Estimates, from a fitted model

For each compound: ML-estimated formation enthalpy [eV/atom]; ML-estimated fusion temperature [kelvin]; ML-estimated total thermal conductivity [W/(cm K)]; ML-estimated volume per atom [Å³ per atom]; ML-estimated bulk modulus [GPa]
LaGa3As4 = -0.66, 1379, 0.0285, 23.2, 72
Ta4Sc3 [P4/mnc] = -0.04, 1868, 0.168, 20.5, 108
Eu4Mg4V3O6 = -2.18, 1780, 0.0284, 15.01, 95
Ag2Se2O7 = -0.62, 633, 0.0149, 13.81, 46.0
CrI4 [I41/amd] = -0.46, 684, 0.0091, 35.6, 15.1
Cs2Tm7 = 0.00, 1155, 0.0372, 42.2, 16.4
Sn2O3 = -1.73, 1141, 0.061, 15.85, 32.7
Mg2Ag = -0.14, 865, 1.01, 19.90, 51
HfAl2.36Zn0.64 = -0.43, 1582, 0.363, 16.91, 110
K2TiBr6 = -1.70, 815, 0.0061, 31.2, 14.8
Zr4Pb = -0.33, 1793, 0.115, 22.8, 96
DyAsZn = -0.99, 1834, 0.078, 20.5, 79
AgAsO2 = -0.96, 809, 0.0117, 14.91, 40.2
BeB2 = -0.18, 2156, 1.06, 7.37, 189
CrCl5 = -0.78, 333, 0.0113, 26.0, 9.8
AsGe2 = -0.03, 895, 0.120, 21.8, 47.9